Machine-learning estimates (not first-principles results)

Calculations on BaP7 (P21/c, no. 14) with ML-r2SCAN shifted to the HSE06 gap yield a long-wavelength index of refraction of 3.06. Calculations on AgCa2LaTe4 (P2/m, no. 10) with ML-r2SCAN + SOC yield a spin-orbit-induced spin splitting in the valence band of 0.00 meV.